# Estimates from a network trained on simulations for known or invented materials

crystal & method & remark & work of separation with slabs frozen at the interface geometry [J/m^2] \\
\hline
Zr3Cr on amorphous SiO2 & ML-r2SCAN & a learned potential made the glass & 3.01 \\
Sn3Zr on amorphous HfSiO4 & ML-r2SCAN & a learned potential made the glass & 0.39 \\
interface between crystalline Ti$_{3}$Ru and a-ZrO$_{2}$, with 2 O/nm² at the interface & ML-r2SCAN & a learned potential made the glass & 4.63 \\
interface between largely disordered CaCr and a-ZrO$_{2}$, with 7 O/nm² at the interface & ML-r2SCAN & a learned potential made the glass & 3.37 \\
crystalline Ru3Rh on amorphous ZrO2 & ML-r2SCAN & a learned potential made the glass & 1.56 \\
interface between crystalline MoTiC$_{2}$ and a-Al$_{2}$O$_{3}$ & ML-r2SCAN & a learned potential made the glass & 0.94 \\
interface between crystalline MoVN$_{2}$ and a-ZrO$_{2}$, with 4.5 O/nm² at the interface & ML-r2SCAN & a learned potential made the glass & 3.80 \\
interface between crystalline NbTc and a-HfSiO$_{4}$, with 2 O/nm² at the interface & ML-r2SCAN & a learned potential made the glass & 1.88 \\
Sr3Ru on amorphous ZrO2 & ML-r2SCAN & a learned potential made the glass & 2.85 \\
Cu3Al on amorphous HfO2 & ML-r2SCAN & a learned potential made the glass & 1.61 \\
interface between Nb$_{3}$Be and a-ZrO$_{2}$ & ML-r2SCAN & a learned potential made the glass & 3.38 \\
interface between Au$_{3}$Pt and a-Al$_{2}$O$_{3}$, with 4.5 O/nm² at the interface & ML-r2SCAN & a learned potential made the glass & 2.01 \\